A fitted model's guesses for known or invented materials:

NiGeTaO6 (P4_2nm), at T = 300 K by ML-r2SCAN+rVV10 → heat-carrier mean free path (median) 41 nm
CrTa10 (C2/m) by ML-DFT-r2SCAN → ε2^inter(5 eV) 14.1
FeMnY2O6 (P2_1/c) by ML-DFT-r2SCAN → total magnetic moment per atom 0.002 μB/atom
MgMn7V2Zn2P7 (Fm-3m) by ML-DFT-r2SCAN → optical reflectivity R at 633 nm 48.6 %
Bi3Ga6Cs7Fr2Sb4 (P3m1) by ML-r2SCAN+rVV10 shifted to the HSE06 gap → n(E ⊥ c) at 589 nm 3.87
CoMn2 (C2/m) by ML-DFT-r2SCAN → stiffness matrix element C11 222 GPa
Im-3m Nb(110) on Imm2 SrSi6N8(100) by ML-r2SCAN+rVV10 → minimum atom–atom distance between film and substrate 2.12 Å
RhBa2Si (P4/nmm) by ML-DFT-r2SCAN → total magnetic moment per atom 0.017 μB/atom
RhMgCa2O6 (C2/m) by ML-DFT-r2SCAN → stiffness matrix element C66 39.4 GPa
Rh2Ga (Cmmm) by ML-DFT-r2SCAN → Debye velocity 3.20 km/s
Ga2O5P (P-1) by ML-DFT-r2SCAN → F_vib(200 K) 77.2 meV/atom
ZnAg2SrP (I4mm) by ML-DFT-r2SCAN → stiffness matrix element C33 111 GPa